Surrogate-model predictions for real and hypothetical materials (not calculations).

ML-r2SCAN+U run on Fe2Ti7O17 [P-1, no. 2] finished: valence-band hole effective mass = 6.7 m0
ML-HSE run on InTaTiO6 [P42nm, no. 102], (100) surface plane, from the bulk band edges finished: ionization energy = 8.75 eV
ML-r²SCAN run on solid solution of phosphorus in nickel at a temperature of 650 K finished: free energy change per solute atom on segregation from the bulk to grain boundaries = -1.03 eV
ML-r²SCAN run on amorphous SiO2/HfO2 gate stack with 75% Mo–25% S oxide dipole layer (remark: a learned potential made the glass; this method failed a lab check; the HfO2 is largely crystalline) finished: threshold-voltage change (ΔV_TH) = -0.360 V
ML-r²SCAN run on Zr3Ru4Ga [R-3m, no. 166], (01-18) surface plane finished: vacuum work function = 4.23 eV
ML-HSE run on CdGa2Se2 [R-3m, no. 166] finished: predicted band gap = 0.70 eV
ML-r²SCAN run on W2FePt [P4/mmm, no. 123], (103) surface plane finished: vacuum work function = 4.67 eV
ML-r2SCAN+D3 run on amorphous As33Ti5Ge10Se52 (remark: a learned potential made the glass) finished: form. energy = -0.12 eV/atom